## SrPtMn9 (P6_3/mmc, #194)
ML-r2SCAN results
daylight transmittance of a 10 nm film: 26.7 %

## CaAl2TePd3 (R-3m, #166)
ML-r2SCAN results
daylight transmittance of a 10 nm film: 39.4 %

## Sc2InN (P6_3/mmc, #194)
ML-r2SCAN results
daylight transmittance of a 10 nm film: 34.8 %

## Al2Pt6P (R-3m, #166)
ML-r2SCAN results
daylight transmittance of a 10 nm film: 18.1 %

## CoSnSi2 (P-3m1, #164)
ML-r2SCAN results
daylight transmittance of a 10 nm film: 24.9 %

## Y4MgCu5 (P4/mmm, #123)
ML-r2SCAN results
daylight transmittance of a 10 nm film: 44.9 %

## InGaSb4 (P3m1, #156)
ML-r2SCAN+rVV10 results
daylight transmittance of a 10 nm film: 15.1 %

## HfTiIr2Pt4Au22 (Immm, #71)
ML-r2SCAN results
daylight transmittance of a 10 nm film: 22.5 %